Estimates, from a fitted model

For each compound: ML-estimated band-gap energy [eV]; ML-estimated formation enthalpy per atom [eV per atom]; ML-estimated Debye θ [kelvins]; ML-estimated bulk modulus K [GPa]; ML-estimated elastic modulus [GPa]
BaTa₂As₂O₁₁ is 3.85 -2.49 355 61 110
Ba₃BeSi₂O₈ is 6.86 -3.36 402 100 118
Fm3̄m Ce₀.₈₈Zr₀.₁₂O₂ is 3.14 -3.79 454 200 214
(NH4)2PdCl6 is 2.46 -0.63 237 15 19.5
Al0.73Ga0.27As is 2.18 -0.55 371 74 107
Li₄.₈Cs₀.₂GdMo₄O₁₆ is 3.62 -2.39 358 53 68
RbGeSi3Br15 is 3.73 -1.02 119 9 11.8
MnP0.4Pt0.6S3 is 1.81 -0.64 243 41 54
K₂Mn₃C₁₂O₁₈ is 3.74 -1.36 353 45 46.2
Lu₂Se₃ is 2.41 -2.02 216 55 74
CaHgGeSe₄ is 2.25 -0.84 186 38 43.4
Sc₄(SO)₃ is 3.10 -3.12 503 130 153
Li₄SiSe₄ is 3.41 -1.20 264 31 38.8
Zn0.2Mn1.8As2O7 is 3.64 -1.75 425 100 103
AgGa₀.₆In₀.₄Se₂ is 1.55 -0.49 186 48 43.8
Ba₁.₈₃Sr₀.₁₇Tl₂O₅ is 2.00 -1.82 250 90 87
RbIn₀.₀₁Sb₀.₉₉Te₂ is 0.49 -0.56 145 21 28.9
Cs₂Sb₈O₃ is 1.15 -0.71 149 22 30.1
K₀.₉Tl₀.₁SbSe₂ is 1.49 -0.68 158 18 25.4
Na2Sc2Bi2S7 is 1.53 -1.31 260 53 64
CsSc(TeO₃)₂ is 3.95 -2.03 249 35 53
Ca₀.₇Ba₀.₃O is 5.48 -3.15 462 100 148
Cs2TiSeO6 is 3.65 -2.06 261 35 52
MgSi is 0.88 -0.10 515 61 96